A fitted model's guesses (not first-principles results).

BaPt3 (space group Pm-3m, no. 221) by ML-PBEsol + spin-orbit coupling => phonon-limited resistivity at 300 K 32.7 μΩ cm
InNi18Sb2Pt3 (space group Pmmm, no. 47) by ML-GGA-PBEsol => phonon-limited resistivity at 300 K 17.5 μΩ cm